Rough figures, taken from calculations and perturbed at random

1. α-Al2O3, Cr(i)^+3, unpaired electrons: 3: approximate r2SCAN (remark: 1 of the search's elastic bands or relaxations gave no result, which could hide a lower path) activation energy for migration (along [0 0 1]) 4.07 eV
2. HfO2 (space group Pca21), nearest-neighbor pair of interstitial hydrogen and titanium in place of one hafnium atom: approximate HSE06 (remark: some electrons of Ti_Hf–H_i(-6) may be the host's own; Ti_Hf–H_i(-6) may not be converged) location of ε(-3/-6) above the valence band edge 6.26 eV
3. bixbyite Sc2O3, complex of N at an O site and Zr substituting for Sc: approximate HSE06 (remark: N_O–Zr_Sc(+5) has rearranged away from the named sites; N_O–Zr_Sc(+5) may not be converged) thermodynamic +5/+3 level above the valence band 1.08 eV
4. HfSiO4, Sn_i, q = 0, zircon-type: approximate r2SCAN (remark: The lowest form's or the saddle's largest moves, in the smaller cell and then in HSE06, add up to over 0.8 Å, so HSE06's value is less sure) migration enthalpy (along [0 0 1]) 0.15 eV
5. HfZrO4 (space group Pc), Sc on Hf's site next to W on Hf's site, an ordered alloy: approximate HSE06 (remark: some electrons of Sc_Hf–W_Hf(-4) may be the host's own; some electrons of W_Hf(-3) may be the host's own) binding energy (positive if they attract) (Sc_Hf(-1) + W_Hf(-3) → Sc_Hf–W_Hf(-4)) -0.43 eV
6. bixbyite In2O3, Si substituting for In adjacent to Zn substituting for In: approximate HSE06 +1/0 level relative to the VBM 0.92 eV
7. silicon, complex of a Pt atom occupying a Si site and a Li_i interstitial: approximate HSE06 stabilization energy of the pair in Pt_Si(0) + Li_i(+1) → Pt_Si–Li_i(+1) 0.26 eV
8. monoclinic ZrO2, single Si atom replacing Zr directly beside a single Y atom replacing Zr: approximate HSE06 pair binding energy for a Fermi level at mid-gap 0.54 eV
9. bulk hexagonal BN, one C atom in place of a host B atom with C at a site normally held by B as its nearest neighbour: approximate HSE06 thermodynamic charge transition level (+1/0) from the valence band 3.22 eV
10. 4H-silicon carbide, vanadium-on-Si substitution neighboring a F interstitial: approximate HSE06 E_bind for vanadium_Si• + Fᵢ′ → (vanadium_Si–Fᵢ)× (energy released on pairing) 0.98 eV
11. wurtzite GaN, nearest-neighbour pair of Ca on the Ga sublattice and Be occupying one Ga site: approximate HSE06 (remark: the host may rearrange around Be_Ga–Ca_Ga(+1)) stabilization energy of the pair in Be_Ga(0) + Ca_Ga(+1) → Be_Ga–Ca_Ga(+1) 1.25 eV
12. β-Ga2O3 (space group C2/m), nearest-neighbour pair of N on the O sublattice and the Zn-on-Ga substitution: approximate HSE06 neutral-state association energy 1.18 eV
13. beta-Si3N4 (space group P63/m), B_Si substitution next to Ti on the Si site: approximate HSE06 binding energy (positive if they attract) (B_Si(-1) + Ti_Si(0) → B_Si–Ti_Si(-1)) 0.34 eV
14. wurtzite AlN, S at a N site next to a missing Al atom: approximate HSE06 (remark: S_N–v_Al can rearrange into a lower defect) energy of the +1/0 transition above the valence band top 1.46 eV
15. α-quartz GeO2 (space group P3121), 1NN complex of an empty O lattice site with P on the Ge sublattice: approximate HSE06 (remark: P_Ge–v_O(0) is lower with its parts further apart) pair binding energy (P_Ge(+1) + v_O(0) + e⁻ → P_Ge–v_O(0)) -0.42 eV